# room-temperature ML-estimated ionization potential for CsKCl2
value = '6.98 electron-volts'
The ML-estimated ionization energy of InNa3N2 is 3.3 eV at ambient temperature.